Values estimated by a neural network for possibly hypothetical materials (not first-principles results):

We ran ML-r²SCAN+rVV10 on amorphous 76.9ZnO-20.5WO3-2.6Al2O3 (mol%) (remark: a learned potential made the glass) and found that its formation energy per atom is -1.87 eV/atom.